A fitted model's guesses

Crystal & Space group & Method & Result \\
\hline
Cs2KAs & P63/mmc & ML-r2SCAN+rVV10 & effective mass (holes) 2.35 m_e \\
Sr4Tm2Re2Ge6O19 & P21212 & ML-r2SCAN meta-GGA & effective mass (holes) 5.5 m_e \\
YTaF8 & P21/c & ML-r2SCAN+rVV10 & effective mass (holes) 21.9 m_e \\
SrSc2Se4 & I-42d & ML-r2SCAN+rVV10 & effective mass (holes) 0.76 m_e \\
ordered Ba0.5Sr0.5Al2O4 & P21 & ML-r2SCAN meta-GGA & effective mass (holes) 10.0 m_e \\
RaAl2Te4 & Imma & ML-r2SCAN+rVV10 & effective mass (holes) 0.67 m_e \\
TlAuHfSe3 & Cmcm & ML-HSE06 with spin-orbit coupling where it matters, averaged at 300 K, over all directions & HSE06 mean hole effective mass mh* 0.40 m_e \\
Ag2GaSbS4 & Pmn21 & ML-r2SCAN meta-GGA & effective mass (holes) 0.94 m_e \\
C16H14N7 & P-1 & ML-r2SCAN+rVV10 & effective mass (holes) 9.6 m_e \\
RbYbBr3 & Imma & ML-r2SCAN+rVV10 & effective mass (holes) 35 m_e \\
Na2GeO3 & P21/c & ML-r2SCAN meta-GGA & effective mass (holes) 8.9 m_e \\
Dy7La2OI12 & P-1 & ML-r2SCAN+rVV10 & effective mass (holes) 4.9 m_e \\
Fe2OI2 & Fddd & ML-r2SCAN+U & effective mass (holes) 3.5 m_e \\
Li2Ca3Si2H2N6 & P-1 & ML-r2SCAN+rVV10 & effective mass (holes) 1.67 m_e \\
KBi(SO4)2 & P-1 & ML-r2SCAN+U & effective mass (holes) 5.7 m_e \\
LaAl3Te6 & C2/m & ML-r2SCAN+rVV10 & effective mass (holes) 0.70 m_e \\
Mg9Zn2O10(OH)F & R-3m & ML-r2SCAN+rVV10, averaged at 300 K & average hole effective mass 3.3 m_e \\
ordered Ga0.2Al0.8As & Imm2 & ML-r2SCAN meta-GGA & effective mass (holes) 0.50 m_e \\
FeVSi2O6 & P21/c & ML-r2SCAN+U & effective mass (holes) 25.8 m_e \\
ScBN2 & R-3c & ML-r2SCAN+rVV10, without spin-orbit coupling, averaged at 300 K, over all directions & average hole effective mass 0.84 m_e \\
Na(H3PO4)(H2PO4) & P21/c & ML-r2SCAN meta-GGA & effective mass (holes) 20.5 m_e \\
Mn(H2PO4)2 & C2/c & ML-r2SCAN+U & effective mass (holes) 17.9 m_e \\
Li2MnBr6 & R-3 & ML-r2SCAN+rVV10 & effective mass (holes) 1.80 m_e \\
Mg6YAl(BO3)6 & R-3 & ML-r2SCAN, without spin-orbit coupling, averaged at 300 K & average hole effective mass 10.9 m_e \\
LiFe2Rh3O8 & R3m & ML-r2SCAN+U & effective mass (holes) 4.3 m_e \\
PdV3O8 & Cc & ML-r2SCAN+U & effective mass (holes) 4.9 m_e \\
BeZnIn2Ag2Te6 & P-1 & ML-HSE06 with spin-orbit coupling where it matters, averaged at 300 K, over all directions & HSE06 mean hole effective mass mh* 0.48 m_e \\
ZnScGaTiO6 & P2/m & ML-r2SCAN meta-GGA & effective mass (holes) 2.86 m_e \\
CsEu(SeO4)2 & R-3 & ML-r2SCAN meta-GGA & effective mass (holes) 14.3 m_e \\
C16H14F2OS & P21 & ML-r2SCAN+rVV10 & effective mass (holes) 10.1 m_e \\
Na2PdF6 & P-3m1 & ML-r2SCAN meta-GGA & effective mass (holes) 5.7 m_e \\
KY(TeO3)2 & Pnma & ML-r2SCAN meta-GGA & effective mass (holes) 1.65 m_e \\